# Predictions of a model fitted to DFT for possibly hypothetical materials (not calculations)

1. Ga$_{3}$InSr$_{2}$ [#8]: ML-DFT (r2SCAN) states at the Fermi level 0.202 per eV per atom
2. Mn4ZnCoN2 [P-6m2]: ML-DFT (r2SCAN) mean interband ε2 from 800 to 2500 nm 38.4